# Output of a DFT surrogate for real and hypothetical materials (not calculations)

La-Hg-Bi compound La3HgBi5 (space group P63/mcm, #193) by ML-r2SCAN+rVV10 (remark: without LO-TO splitting) → top zone-centre optical mode 144 cm⁻¹
BaPdThSe3 (barium palladium thorium selenide) (space group Cmcm, #63) by ML-r2SCAN+rVV10 (remark: without LO-TO splitting) → top zone-centre optical mode 196 cm⁻¹
IrSb2 (iridium antimonide) (space group Pa-3, #205) by ML-DFT-r2SCAN (remark: without LO-TO splitting) → top zone-centre optical mode 187 cm⁻¹
ordered LiMg0.5Hg0.5AgCl4 (space group P1, #1) by ML-r2SCAN+rVV10 (remark: without LO-TO splitting) → top zone-centre optical mode 380 cm⁻¹
Cs2Cr4O13 (cesium chromium oxide) (space group R3m, #160) by ML-PBEsol+U (remark: without LO-TO splitting) → top zone-centre optical mode 1055 cm⁻¹
InGa2As3 (indium gallium arsenide) (space group Cc, #9) by ML-DFT-r2SCAN (remark: without LO-TO splitting) → top zone-centre optical mode 260 cm⁻¹
Ba3Be2Sn2P8 (barium beryllium tin phosphide) (space group I-4, #82) by ML-r2SCAN+rVV10 (remark: without LO-TO splitting) → top zone-centre optical mode 534 cm⁻¹
As3N5 (space group C2/c, #15) by ML-DFT-r2SCAN (remark: without LO-TO splitting) → top zone-centre optical mode 1353 cm⁻¹
ordered K1.5Na0.5TiAs2 (space group Ibam, #72) by ML-r2SCAN+rVV10 (remark: without LO-TO splitting) → top zone-centre optical mode 358 cm⁻¹
TiO(NO3)2 (space group Imm2, #44) by ML-r2SCAN+U (remark: without LO-TO splitting) → top zone-centre optical mode 1681 cm⁻¹
Rh2CoSn (space group I4/mmm) by ML-DFT-r2SCAN (remark: without LO-TO splitting) → top zone-centre optical mode 216 cm⁻¹
Li2Mg3Ge2Te6 (space group R-3m, #166) by ML-r2SCAN+rVV10 (remark: without LO-TO splitting) → top zone-centre optical mode 321 cm⁻¹